Rough figures, taken from calculations and perturbed at random.

For reference, the approximate r2SCAN meta-GGA shift in band alignment of Al0.25Ga0.75As with respect to GaAs for antimony occupying the arsenic site at the boundary between the Al0.25Ga0.75As layer and the underlying GaAs(001) (1.56×10¹⁴ per cm²) is about -0.01 eV.
With exchange and correlation described by approximate r2SCAN+rVV10 with HSE06 band edges, the hole barrier from the bottom layer into the top layer for 1L-LaOCl/1L-InSe (remark: this method failed a lab check: barrier for holes) is 2.38 eV.
If you need the energy of segregation to the interface from within In0.5Al0.5P for nitrogen occupying the phosphorus site at the boundary between the In0.5Al0.5P layer and the underlying In0.5Ga0.5P(001) (0.78×10¹⁴ per cm²), approximate r2SCAN meta-GGA gives about 0.04 eV.
Checked the approximate r2SCAN (VASP, on a learned potential's structure, cutoff ev: 450, mesh ang: 32, semicore: True) per-defect segregation energy for the O-decorated (10-11) grain boundary of Ru (interstitial site no. 1) and got -1.2 eV.
In the approximate r2SCAN meta-GGA description of Zr migration by the interstitial mechanism in La2O3 (P-3m1, hexagonal, charge +4), the migration barrier in the (0 0 1) plane is 0.87 eV.
System: Fe in place of Ga or In at the interface of In0.25Ga0.75N on GaN(0001) (2.85×10¹⁴ per cm²) (remark: a nearly equal site gives another shift); functional: approximate HSE06 hybrid DFT; shift in band alignment of In0.25Ga0.75N with respect to GaN: -0.04 eV.
If you need the segregation energy E_seg from the bulk for S for Ge in plane 2 (site 8, with 1 Ti, 1 Ge and 2 Si as neighbours) at a contact of amorphous Ti0.50(Si,Ge)0.50 on Si0.5Ge0.5, wide sample 1, approximate r2SCAN (VASP, relaxed) gives -1.64 eV.
Applied to Li interstitial migration in zinc-blende ZnS (+1 charge state), approximate r2SCAN meta-GGA gives the E_m (3D) as 0.56 eV.
The approximate HSE06+SOC hole barrier from the first layer into the second layer for the junction between In0.4375Al0.5625As and In0.25Al0.75As0.875Sb0.125, coherently strained to (001)-oriented InP is 0.0 eV.
As for monolayer GeS on Ti2CCl2, the unrelaxed work of separation W_sep with approximate r2SCAN+rVV10 comes out at 0.70 J/m2.
Our approximate r2SCAN meta-GGA estimate of the E_m (3D) for C migration by the interstitial mechanism in Ta (Im-3m, bcc) is 2.2 eV.
For a system consisting of the S_Si impurity at film site 8 in wide sample 10 of the Si/a-Ti0.50Si0.50 interface (local coordination 5 Ti + 4 Si), the approximate r2SCAN (VASP, relaxed, k points: 3) segregation energy E_seg from the bulk is -1.72 eV.
We consider 1L-WSeS/1L-phosphorene, for which the approximate r2SCAN+rVV10 with HSE06 band edges electron barrier from the bottom layer into the top layer is -0.20 eV.
The approximate r2SCAN+rVV10 with HSE06 band edges data give the hole barrier from the film into the substrate for the GaAs (110)/TiS3 (001) interface as 1.0 eV.
With the approximate HSE06 hybrid DFT functional, the E_bind (neutral defects, positive = bound) for a Si dopant on a La site paired with a Si dopant on a La site in hexagonal lanthanum oxide works out to 0.77 eV.
